Neural-network predictions (not simulated directly).

F₅HTl₆ (space group C2/m, no. 12) / ML-r²SCAN+rVV10 / spacing of the two lowest CBs: 0.65 eV
silver hafnium selenide Ag₄HfSe₄ (space group Cmmm, no. 65), (151) surface / ML-r²SCAN+rVV10 / predicted surface gap: 1.09 eV
holmium phosphide HoP₅ (space group P2₁/m, no. 11) / ML-r²SCAN+U and HSE06 / ionic dielectric constant ε_ion: 2.02
lithium scandium gallium sulfide LiSc₂GaS₃ (space group Cmm2, no. 35) / ML-DFT-r2SCAN / interband part of Im ε(ω) at a photon energy of 5 eV: 7.16
palladium indium fluoride PdInF₆ (space group P1̄, no. 2), calculated at 300 K / ML-DFT-r2SCAN / CV: 2.59 MJ/(m³ K)
Ti₅NbNi₄ intermetallic (space group P4/mmm, no. 123) / ML-DFT-r2SCAN / net magnetic moment μ: 0.001 μB per atom
CoKNaO₁₂P₂V₂ (space group P2₁/c, no. 14) / ML-r²SCAN+U shifted to the HSE06 gap / direct absorption onset at α = 1 μm⁻¹: 3.43 eV
zinc beryllium oxide ZnBe₇O₈ (space group C2, no. 5), calculated at 300 K / ML-DFT-r2SCAN / median free path of the heat carriers: 176 nm